Estimates for ideal, clean interfaces

{"compound": "P63/mmc Ti2GaC(0001) on Pnnm FeP2(001)", "method": "surrogate r²SCAN+rVV10", "remark": "this method failed a lab check: work of separation", "work of separation [J m-2]": 4.37}
{"compound": "P4/mbm Ta3B2(110) on I-43m Pd16S7(110)", "method": "surrogate r²SCAN+rVV10", "work of separation [J m-2]": 4.27}
{"compound": "orthorhombic disilicon dinitride oxide (100) on α-SnWO4 (010)", "method": "surrogate r²SCAN+rVV10", "work of separation [J m-2]": 1.43}
{"compound": "Fd-3m Bi2Ir2O7(110) on P2/c ScTaO4(110)", "method": "surrogate r²SCAN+rVV10", "remark": "this method failed a lab check: work of separation", "work of separation [J m-2]": 2.29}
{"compound": "orthorhombic hafnium disilicide (021) on hexagonal scandium monotelluride (10-11)", "method": "surrogate r²SCAN+rVV10", "work of separation [J m-2]": 1.76}
{"compound": "tetragonal Sr2ZnN2 (001) on rhombohedral NaRhO2 (10-14)", "method": "surrogate r²SCAN+rVV10", "work of separation [J m-2]": 1.09}
{"compound": "L12 ScRh3 (111) on hexagonal vanadium aluminum carbide (0001)", "method": "surrogate r²SCAN+rVV10", "work of separation [J m-2]": 5.7}
{"compound": "hexagonal Sc5Si3 (0001) on rock-salt indium monotelluride (111)", "method": "surrogate r²SCAN+rVV10", "work of separation [J m-2]": 2.56}